Surrogate-model predictions

* YCu5(0001) [P6/mmm] with a B13C2(0001) [R-3m] overlayer: ML-estimated r2SCAN+rVV10 work of separation per unit area 3.55 J/m2
* KMgH3(100) [Pm-3m] with a Ca3Ti2O7(100) [Cmc21] overlayer: ML-estimated r2SCAN+rVV10 work of separation per unit area 0.47 J/m2
* Os(0001) [P63/mmc] with a Rh2P(110) [Fm-3m] overlayer: ML-estimated r2SCAN+rVV10 work of separation per unit area 4.18 J/m2
* LaAlO3(110) [Pm-3m] with a Nd2O2S(0001) [P-3m1] overlayer: ML-estimated r2SCAN+rVV10 work of separation per unit area 1.46 J/m2
* Ba2ZnN2(101) [I4/mmm] with a CrSBr(001) [Pmmn] overlayer: ML-estimated r2SCAN+rVV10 work of separation per unit area 0.38 J/m2
* Na(100) [Im-3m] with a Ru(0001) [P63/mmc] overlayer: ML-estimated r2SCAN+rVV10 work of separation per unit area 1.51 J/m2
* P6322 Ni3N(10-11) on Cmcm InVO4(010): ML-estimated r2SCAN+rVV10 (remark: this method failed a lab check: work of separation) work of separation per unit area 1.64 J/m2
* TiSi2(010) [Fddd] with a Bi3Se4(0001) [R-3m] overlayer: ML-estimated r2SCAN+rVV10 work of separation per unit area 1.37 J/m2